Estimates, from a fitted model

Columns: ML-estimated bandgap [eV]; ML-estimated incompressibility [GPa]; ML-estimated high-frequency dielectric constant
KLaSiO4 6.84 82 3.21
Ag2CsTeSe6 1.57 20.9 8.0
La3Ga5O12 (lanthanum gallium garnet) 4.25 138 3.67
Co0.08SePd0.92 0.40 101 17.1
ZrHClO 4.23 50.0 4.63
Ba0.95Na0.05Sr2S2O8 7.21 67 2.87
CuNbMo0.04N1.96 1.40 187 13.8
BiEuSeSO 0.68 68 11.0
FeTa2Rb2O8 2.72 99 3.81
Er2SrS4 2.98 70 5.4
BaAg2SnSe3S 1.51 34.1 6.7
Pt2CsBr5 (space group I4/mcm) 1.97 14.9 4.52
Rb1.56Ti7.06Mn0.94O16 2.33 136 4.63
Rb0.95Cs0.05F 10.04 27.7 1.96
MnTm3K5Se8 2.43 34.1 4.77
Al0.82Ga0.18P (space group F-43m) 2.46 89 7.6
Zn2HfS4 2.29 60 6.2
FeVSe2O8 2.05 51 4.82
CuAl3K2Se6 2.58 29.7 4.45
K2SiS3 (potassium metathiosilicate) 3.75 19.8 3.41
NiMnSe1.84O0.16 0.86 62 11.7
Cu1.8Se0.94O0.06 1.49 81 10.3
La2.97Dy0.03CuSiSe7 2.12 59 6.9
Ni2.97Cr0.03V2O8 2.28 139 4.59